Estimated by a model fitted to DFT

ML-estimated r²SCAN+rVV10 predicts that fcc Pt(100) on bcc K(111) has an interface separation energy of 1.96 J m-2.
ML-estimated r²SCAN+rVV10 gives Fm-3m HfC(100) on Pmn21 Cu3PSe4(110) (remark: this method failed a lab check: work of separation) an interface separation energy of 1.15 J m-2.
ML-estimated r²SCAN+rVV10 gives Fm-3m CoSi2(111) on Fm-3m DyH2(111) an interface separation energy of 2.92 J m-2.
ML-estimated r²SCAN+rVV10 gives hexagonal Pt2Si3(10-10) on hexagonal ZnS(10-10) [4H polytype] (remark: this method failed a lab check: work of separation) an interface separation energy of 1.14 J m-2.
ML-estimated r²SCAN+rVV10 predicts that tetragonal FeNi(001) on tetragonal Sr4As2O(001) (remark: this method failed a lab check: work of separation) has an interface separation energy of 1.18 J m-2.
ML-estimated r²SCAN+rVV10 predicts that NaCl-type ThGe(100) on tetragonal TiSb2(101) has an interface separation energy of 1.64 J m-2.
ML-estimated r²SCAN+rVV10 predicts that Pm-3m Pd3Sn(111) on Fm-3m NiSi2(111) has an interface separation energy of 2.69 J m-2.
ML-estimated r²SCAN+rVV10 gives orthorhombic Mo2C(101) on InSe(0001) [P-6m2] (remark: this method failed a lab check: work of separation) an interface separation energy of 1.47 J m-2.
ML-estimated r²SCAN+rVV10 gives rhombohedral CrI3(0001) on trigonal ZrSe2(0001) an interface separation energy of 0.29 J m-2.
ML-estimated r²SCAN+rVV10 predicts that Heusler Co2MnGe(110) on orthorhombic SrNbO3(100) has an interface separation energy of 2.73 J m-2.
ML-estimated r²SCAN+rVV10 predicts that a Mo(110)/N-terminated ε-TaN-type TaN(11−21) stack (remark: this method has passed no lab check, and failed one on pairs that react) has a work of interfacial separation per unit area of 3.77 J m-2.
ML-estimated r²SCAN+rVV10 gives tetragonal CuInSe2(110) on tetragonal PtS(101) an interface separation energy of 0.84 J m-2.
ML-estimated r²SCAN+rVV10 gives a Pb(111)/YF3(001) stack (remark: this method failed a lab check: a work of adhesion's change between two substrates) a work of interfacial separation per unit area of 0.39 J m-2.
ML-estimated r²SCAN+rVV10 predicts that δ-NbN(100) on tetragonal NaMgAs(001) (remark: this method failed a lab check: work of separation) has an interface separation energy of 0.54 J m-2.
ML-estimated r²SCAN+rVV10 gives rock-salt HgPo(100) on CaCu5-type ThIr5(0001) an interface separation energy of 2.66 J m-2.
ML-estimated r²SCAN+rVV10 gives SiO2(101) [I-42d] on rhombohedral InF3(0001) an interface separation energy of 1.89 J m-2.